The numbers that follow are not calculations or measurements: all are machine-learned estimates of what the specified method would give. Some random noise has been added.

In the ML-predicted HSE06 description of a vacancy on the O sublattice next to the Hf interstitial in rhombohedral LaAlO3 (remark: all defects neutral), the binding energy is about 2.06 eV.
The table lists the ML-predicted r2SCAN+rVV10 interfacial work of separation (both surfaces relaxed, impurity retained by the one that binds it more strongly) for the Ru(0001)-on-rutile-type OsO2(110) interface carrying H at 6.6 atoms per nm² (remark: this method has passed no lab check, and failed one on pairs that react) as about 1.9 J/m².
For Zn(0001) bonded to SrMoO4(001) (scheelite structure) with Mg at a dose of 5.7e14 cm^-2 in between (remark: this method failed a lab check: a work of adhesion's change between two substrates), we find the ML-predicted r2SCAN+rVV10 work of adhesion (energy per area to part the interface into relaxed surfaces, leaving the impurity where the energy is lower) to be 1.09 J/m².
The relaxed adhesion energy (work per area to split the interface, minimized over which surface keeps the impurity) obtained with ML-predicted r2SCAN+rVV10 for an interface holding 13.2 Cl atoms per square nanometre between La(111) and anti-rutile-type Ti2N(101) (remark: this method has passed no lab check, and failed one on pairs that react) is about 1.0 J/m².
We consider tetragonal SrTiO3 with a single N atom replacing O sitting right next to a single Mg atom replacing Sr, for which the ML-predicted HSE06 defect-pair binding energy (all species neutral, positive for attraction) is 0.66 eV.
Evaluating the solute segregation energy (energy with the dopant at its preferred interface site less that with it in the semiconductor) for one P atom in place of a host Si atom at an interface site in the Cr3Ge (A15)/SiGe(001) stack (remark: an idealized interface) with ML-predicted r2SCAN gives about -1.3 eV.
